Surrogate-model predictions

ML-r2SCAN+rVV10 predicts that tetragonal Ta₂B(001) on a MAX-phase Zr₂InN(0001) substrate has a separation work of 4.6 J m⁻².

ML-r2SCAN+rVV10 gives tetragonal YB₄(001) on a cubic Xe(100) substrate (remark: this method failed a lab check: work of separation) a separation work of 0.3 J m⁻².

ML-r2SCAN+rVV10 predicts that L12 Ni₃Si(110) on a tetragonal TiAl₃(112) substrate has a separation work of 4.6 J m⁻².

ML-r2SCAN+rVV10 gives C2/m NbSb2(20-1) on P63/mmc Lu(0001) a separation work of 2.8 J m⁻².

ML-r2SCAN+rVV10 gives Mn5Si3-type Y₅Si₃(10-10) on an orthorhombic Pt₂Ge₃(100) substrate a separation work of 3.4 J m⁻².

ML-r2SCAN+rVV10 predicts that fcc Cu(100) on a tetragonal Ta₅Si₃(211) substrate has a separation work of 3.6 J m⁻².

ML-r2SCAN+rVV10 gives B2 TiTc(100) on a hexagonal Mo₂GaC(0001) substrate a separation work of 5.7 J m⁻².

ML-r2SCAN+rVV10 gives cubic ZrB₁₂(110) on a tetragonal HgCdTe₂(112) [zincblende (110)] substrate (remark: this method failed a lab check: work of separation) a separation work of 1.4 J m⁻².

ML-r2SCAN+rVV10 gives cubic ScAl₃(100) on a bcc Li(111) substrate a separation work of 2 J m⁻².

ML-r2SCAN+rVV10 predicts that P63/mmc Re(0001) on Pnma SrCaSi(001) (remark: this method failed a lab check: work of separation) has a separation work of 2.4 J m⁻².

ML-r2SCAN+rVV10 predicts that Fm-3m HfC(100) on Pm-3m HoRh(111) has a separation work of 2.8 J m⁻².

ML-r2SCAN+rVV10 gives rhombohedral CuRhO₂(10-14) on a tetragonal CdSnAs₂(101) substrate a separation work of 1.2 J m⁻².

ML-r2SCAN+rVV10 gives antiperovskite K₃OI(110) on an orthorhombic PbO(100) substrate a separation work of 0.3 J m⁻².

ML-r2SCAN+rVV10 gives trigonal SrZn₂P₂(0001) on a cubic OsSi(100) substrate a separation work of 2.3 J m⁻².

ML-r2SCAN+rVV10 gives fcc Pd(110) on a cubic InP(110) substrate (remark: this method failed a lab check: work of separation) a separation work of 3 J m⁻².

ML-r2SCAN+rVV10 gives Im-3m Nb(110) on Fm-3m Ca(110) a separation work of 1.8 J m⁻².

ML-r2SCAN+rVV10 gives P42/mnm RuO2(100) on P6/mmm SrPd5(10-10) a separation work of 2.4 J m⁻².

ML-r2SCAN+rVV10 gives I4/mcm KN3(112) on I-42d AgAlSe2(110) a separation work of 0.6 J m⁻².

ML-r2SCAN+rVV10 predicts that tetragonal Cr₅B₃(101) on a cubic SrTiO₃(100) substrate (remark: this method failed a lab check: work of separation) has a separation work of 2.9 J m⁻².

ML-r2SCAN+rVV10 predicts that orthorhombic Zr₃AlN(001) on a cubic BAs(111)B substrate (remark: this method failed a lab check: work of separation) has a separation work of 3 J m⁻².

ML-r2SCAN+rVV10 gives tetragonal Ga₂AsP(100) [zincblende (110)] on an orthorhombic NdGaO₃(001) substrate a separation work of 1.5 J m⁻².

ML-r2SCAN+rVV10 gives cubic SrTl(110) on a cubic TiN(100) substrate a separation work of 1.1 J m⁻².

ML-r2SCAN+rVV10 gives cubic ZnS(100) on a cubic MnSe(100) substrate a separation work of 1 J m⁻².

ML-r2SCAN+rVV10 gives orthorhombic Cs₂Se₃(010) on a tetragonal NdOBr(001) substrate a separation work of 0.2 J m⁻².

ML-r2SCAN+rVV10 gives orthorhombic FeAl₆(001) on a cubic Cs₂SnCl₆(111) substrate (remark: this method failed a lab check: work of separation) a separation work of 1.1 J m⁻².

ML-r2SCAN+rVV10 gives tetragonal TaO₂(101) on a fcc Ni(100) substrate a separation work of 3.3 J m⁻².

ML-r2SCAN+rVV10 predicts that hexagonal WN(10-12) on an antiperovskite Ti₃AlN(110) substrate has a separation work of 5.3 J m⁻².

ML-r2SCAN+rVV10 predicts that a Ce(001)/C-ended Ti₃AlC(111) stack (remark: this method has passed no lab check, and failed one on pairs that react) has an ideal work of separation (W_sep) of 3.4 J m⁻².

ML-r2SCAN+rVV10 predicts that Fm-3m Ag(111) on P-3m1 TiS2(0001) (remark: this method failed a lab check: work of separation) has a separation work of 1.2 J m⁻².

ML-r2SCAN+rVV10 predicts that tetragonal WB(001) on a Chevrel-phase Mo₃Te₄(10-11) substrate has a separation work of 1.3 J m⁻².

ML-r2SCAN+rVV10 gives fcc Pb(100) on an orthorhombic Fe₃Al₂Si₄(001) substrate a separation work of 1.8 J m⁻².

ML-r2SCAN+rVV10 predicts that P63mc InN(10-10) on Pnma LaYO3(110) has a separation work of 1.3 J m⁻².